Estimated by a model fitted to DFT

We ran ML-r2SCAN+rVV10 on I4/mmm VNi3(001) on P6222 NbSi2(0001) and found that its ideal work of separation is 4.95 J/m^2.